Surrogate-model predictions

Compound; Symmetry; System; Method; Remark; Result
wurtzite ZnO; P63mc; first-neighbour pair formed by the Mg-on-Zn substitution and substitutional Ti on the Zn site; ML-predicted HSE06; -; defect-pair binding energy for Mg_Zn(0) + Ti_Zn(+2) → Mg_Zn–Ti_Zn(+2) 0.03 eV
InGaZnO4; P2/m; Ti interstitial, q = +2, ordered crystalline; estimated r2SCAN; -; diffusion barrier 1.1 eV
zinc-blende InP; F-43m; Ta at a site normally held by In directly beside one Mg atom in place of a host In atom; ML-HSE06; shallow levels aren't counted; (+1/0) level measured from the valence band maximum 1.25 eV
alpha-Al2O3; R-3c; Be_Al-Mg_Al pair; estimated HSE06; -; binding energy (positive if they attract) (Be_Al(+1) + Mg_Al(0) → Be_Al–Mg_Al(+1)) 0.75 eV
bixbyite In2O3; -; nearest-neighbor pair of Sn in place of one In atom and a K_In substitution; ML-HSE06; -; binding energy when E_F lies at mid-gap 0.88 eV
MoS2; P63/mmc; diffusing W interstitials in charge state +1, bulk 2H; ML-estimated HSE06; -; kinetic barrier to long-range diffusion 1.32 eV
hafnon (HfSiO4); -; P occupying one O site next to substitutional Al on the Si site; ML-predicted HSE06; -; binding energy (positive if they attract) (Al_Si(-1) + P_O(+5) → Al_Si–P_O(+4)) 3.06 eV
C; Fd-3m; interstitial Cl next to interstitial Cl; surrogate HSE06; -; binding energy (positive if they attract) (Cl_i(0) + Cl_i(0) → Cl_i–Cl_i(0)) 2.2 eV
anatase (TiO2); -; Cr at an interstitial site with Be substituting for Ti as its nearest neighbour; ML-predicted HSE06; shallow levels aren't counted; +2/+1 level relative to the VBM 1.99 eV
zinc-blende ZnS; -; Si at a site normally held by Zn as a nearest neighbour of a vacancy on the S sublattice; ML-predicted HSE06; -; binding energy for E_F pinned at the valence band's top -1.77 eV
zinc-blende GaAs; -; Al on Ga's site next to Ga on As's site; ML-estimated HSE06; shallow levels aren't counted; E(+1/0) − E_VBM 0.15 eV
monoclinic HfO2; -; Sr replacing a Hf atom next to interstitial Mn; ML-HSE06; -; binding energy (positive if they attract) (Fermi level at the host's own trapped hole's level) -0.19 eV
CaF2; -; interstitial Au with charge +1, fluorite-type; ML-HSE06; -; migration enthalpy 1.27 eV
tetragonal rutile SnO2; -; complex of Ag on the Sn sublattice and the Sn interstitial at nearest-neighbour separation; ML-HSE06; -; equilibrium binding energy at the valence band's top 2.05 eV
beta-Si3N4; P63/m; P-on-Si substitution as a nearest neighbour of Na on the Si sublattice; ML-estimated HSE06; -; binding energy (positive if they attract) (Fermi level at mid-gap) 2.2 eV
β-Ga2O3; -; complex of As occupying one O site and a single W atom replacing Ga at nearest-neighbour separation; ML-estimated HSE06; -; binding energy (positive if they attract) (As_O(-1) + W_Ga(+1) → As_O–W_Ga(0)) 0.99 eV
Y2O3; -; Li_Y bound to a nearest-neighbour Y vacancy carrying total charge -5, bixbyite; ML-estimated r2SCAN; -; hopping barrier for long-range diffusion 1.89 eV
wurtzite AlN; -; Hf on the Al sublattice paired with Mn occupying one Al site at nearest-neighbour distance; ML-predicted HSE06; -; energy gain upon Hf_Al(+1) + Mn_Al(0) → Hf_Al–Mn_Al(+1) 0.21 eV
diamond cubic Si; Fd-3m; nearest-neighbor pair of interstitial Si and Pt on the Si site; ML-HSE06; -; E_B (neutral) 2.51 eV
bulk 2H-WS2; -; Ta on W's site next to interstitial Cu; ML-estimated HSE06; -; binding energy (positive if they attract) (Fermi level at the valence band's top) 0.64 eV
Hf0.5Zr0.5O2 in hafnia's polar orthorhombic form, with Hf and Zr in alternate (001) planes; -; nearest-neighbor pair of an O_i interstitial and a Be_Zr substitution; ML-predicted HSE06; -; binding energy (Fermi level at mid-gap) 0.1 eV
bixbyite Sc2O3; -; Sn at a site normally held by Sc and a single Mn interstitial on neighbouring sites; ML-predicted HSE06; -; binding energy (positive if they attract) (Sn_Sc(+1) + Mn_i(0) → Sn_Sc–Mn_i(+1)) 0.24 eV
zinc-blende GaP; -; Be_Ga substitutional defect adjacent to the Sr_Ga substitutional defect; estimated HSE06; -; binding energy (positive if they attract) (Be_Ga(-1) + Sr_Ga(0) → Be_Ga–Sr_Ga(-1)) 0.5 eV
wurtzite GaN; -; nearest-neighbour pair of substitutional Nb on the Ga site and Hf substituting for Ga; estimated HSE06; -; pair binding energy for a Fermi level at the valence band's top -0.79 eV